{"formula": "CrSF", "sg": "#160", "xc": "ML-r²SCAN+rVV10", "electron effective mass in the ab plane [m0]": 1.00}
{"formula": "SrCdRu2O8", "sg": "P-3m1", "xc": "ML-r2SCAN", "electron effective mass in the ab plane [m0]": 6.9}